Crystal, Method, Remark, n-SBH [eV]
fcc Cu(100)/rhombohedral CaCN2(01-12) contact, ML-r2SCAN+rVV10 with HSE06 band edges, this method failed a lab check, 2.42
monoclinic Ir4Si5(001)/rhombohedral YOF(0001) contact, ML-r2SCAN+rVV10 with HSE06 band edges, this method failed a lab check, 2.43
face-centered cubic Ag(100)/rhombohedral ZnSnF6(01-12) contact, ML-r2SCAN+rVV10 with HSE06 band edges, this method failed a lab check, 0.01
P63/mmc C(0001) on P21/c La2SiO5(10-1), ML-r2SCAN+rVV10 with HSE06 band edges, this method failed a lab check, 4.05